triclinic Rh$_{2}$Pt$_{3}$Pd$_{7}$Ir$_{6}$Ba (space group P1)
functional: ML-r²SCAN
volume-normalised absorption cross-section of a small spherical particle in water over 400–700 nm: 11.3 μm²/μm³

La2Au4InSb3 (space group P-4m2)
functional: ML-r²SCAN
volume-normalised absorption cross-section of a small spherical particle in water over 400–700 nm: 14.3 μm²/μm³

YMgIn (space group Pnma)
functional: ML-r²SCAN
volume-normalised absorption cross-section of a small spherical particle in water over 400–700 nm: 16.8 μm²/μm³

LaAu4Ge2 (space group Cmmm)
functional: ML-r²SCAN
volume-normalised absorption cross-section of a small spherical particle in water over 400–700 nm: 17.4 μm²/μm³